Read every value below as a machine-learned estimate of what the stated method would give, not as a calculation or measurement. Some random noise has been added.

If you need the defect-pair binding energy (all species neutral, positive for attraction) for Cl at a site normally held by Te next to Cl on the Te sublattice in CdTe (F-43m), surrogate HSE06 gives 0.11 eV.
Q: What is the surrogate HSE06 binding energy (separated minus paired, all defects neutral) for SiGe, ordered as zinc blende (the real alloy is random) with O occupying one Si site sitting right next to the vanadium interstitial? A: about 2.67 eV.
Evaluating the neutral binding energy (referenced to the two isolated neutral defects, positive if pairing is favoured) for the nearest-neighbour configuration of Zr at an interstitial site and As at a site normally held by Ga in GaP (F-43m) with surrogate HSE06 gives 1.79 eV.
Q: What is the surrogate r2SCAN relaxed separation work (lower of the values for leaving the impurity on the film or on the substrate) for Sc-ended ScB2(0001) (aluminium diboride structure) coated with Bi(0001), with 9.9 atoms/nm² of N at the boundary (remark: not checked against measurements)? A: about 0.9 J/m2.
We consider the Pd interstitial at the interface that Si(111) forms with Ca (remark: an idealized interface), for which the surrogate r2SCAN segregation energy per dopant atom is -2.8 eV.
In surrogate r2SCAN, the relaxed interfacial work of separation associated with the interface between Ir(111) and Na2O(111) (antifluorite structure) containing 1.9e14 atoms/cm² of H (remark: not checked against measurements) is 1.4 J/m2.
As for substitutional Zr on the Si site directly beside an interstitial Hf atom in silicon, the defect binding energy (pair and separate parts all uncharged, positive means bound) with surrogate HSE06 comes out at 1.3 eV.
